Machine-learning estimates, not calculations

ML-estimated HSE06 run on β-Si3N4, As_Si-V_Si complex finished: binding energy (attraction positive) for As_Si(+1) + v_Si(-1) → As_Si–v_Si(0) = 1.32 eV
estimated HSE06 run on wurtzite GaN (P63mc), 1NN complex of one Fe atom in place of a host Ga atom with Mn on the Ga sublattice finished: binding energy (positive if they attract) (between neutral defects) = 0.22 eV